ML-r²SCAN gives melt-quenched amorphous In2O3-SnO2-MgO (molar ratio 48.1:32.6:19.3) (remark: a learned potential made the glass) a total dielectric constant (electronic + ionic) of 15.3.
ML-r²SCAN predicts that melt-quenched amorphous In2O3-GeO2-SnO2 (molar ratio 53.8:36.9:9.2) (remark: a learned potential made the glass) has a total dielectric constant (electronic + ionic) of 14.3.
ML-r²SCAN predicts that melt-quenched amorphous B50C30N20 (3.109 g/cc) (remark: a learned potential made the glass) has a total dielectric constant (electronic + ionic) of 11.8.
ML-r²SCAN gives melt-quenched amorphous Te50Ge32Ga10Si8 (remark: a learned potential made the glass) a total dielectric constant (electronic + ionic) of 21.4.